Estimates, from a fitted model

Table 1. Selected properties of TbSiAsO5. ML-estimated bulk modulus: 151 GPa